Machine-learning estimates, not calculations

- rutile tin dioxide, chromium hopping between interstitial positions, net charge +4: estimated r2SCAN meta-GGA migration barrier 1.24 eV
- 3C-silicon carbide, Vac_Si-mediated Ni_Si diffusion, net charge 0: ML-predicted r2SCAN meta-GGA migration barrier 4.63 eV
- zinc-blende gallium arsenide, copper hopping between interstitial positions, doubly positive: ML-r2SCAN meta-GGA migration barrier 0.35 eV
- zinc-blende indium phosphide, nitrogen hopping between interstitial positions, singly negative: ML-estimated r2SCAN meta-GGA migration barrier 1.55 eV
- Y3Al5O12 (Ia-3d), vanadium migration by the interstitial mechanism, garnet, charge +5: estimated HSE06 hybrid DFT migration barrier 1.4 eV
- diamond-cubic germanium, Vac_Ge-mediated Cr_Ge diffusion, doubly positive: ML-estimated HSE06 hybrid DFT migration barrier 1.27 eV
- orthorhombic disilicon dinitride oxide, vanadium hopping between interstitial positions, singly positive: ML-r2SCAN meta-GGA migration barrier 0.58 eV
- bulk 2H-tungsten disulfide, gallium hopping between interstitial positions, singly positive: estimated HSE06 hybrid DFT migration barrier 1.22 eV
- AlN (P63mc), Ta migration by the interstitial mechanism, wurtzite, charge +3: estimated r2SCAN meta-GGA migration barrier 1.75 eV
- monoclinic hafnium oxide, nitrogen hopping between interstitial positions, triply positive: ML-predicted r2SCAN meta-GGA migration barrier 1.87 eV
- anatase titanium dioxide, manganese hopping between interstitial positions, doubly positive: surrogate HSE06 hybrid DFT migration barrier 0.83 eV
- ordered crystalline IGZO, sulfur hopping between interstitial positions, doubly negative: ML-estimated HSE06 hybrid DFT migration barrier 1.15 eV